ML estimates for possibly hypothetical materials (not simulated directly):

CsMgNpTe3 (Cmcm)
functional: ML-r2SCAN+rVV10
estimated bandgap energy: 1.1 eV

Na₃SiNp₂O₉ (P3̄m1, trigonal)
functional: ML-r2SCAN+U
estimated bandgap energy: 1.2 eV

Ti₃MgN₄ (P6₃/mmc, hexagonal)
functional: ML-r2SCAN meta-GGA
estimated bandgap energy: 0.0 eV

Al₂SiN₃ (Pnnm, orthorhombic)
functional: ML-GGA-PBEsol
estimated bandgap energy: 2.3 eV